{"formula": "Tc2W", "sg": "P-3m1, #164", "case": "(01-11) slab", "xc": "ML-r2SCAN", "work function [eV]": 4.79}
{"formula": "Zr3MnRu2", "sg": "P4/mmm, #123", "xc": "ML-r2SCAN", "predicted VBM–CBM gap [eV]": 0.00}
{"formula": "Zn2TeO5", "sg": "P2_1, #4", "case": "neutral Te vacancy (V_Te), Te-rich limit", "xc": "ML-r2SCAN+U", "E_form [eV]": 9.28}
{"formula": "BaSrCaP2", "sg": "Cmc2_1, #36", "xc": "ML-r2SCAN+rVV10", "remark": "without LO-TO splitting", "highest-frequency Γ mode without LO–TO splitting [cm^-1]": 291}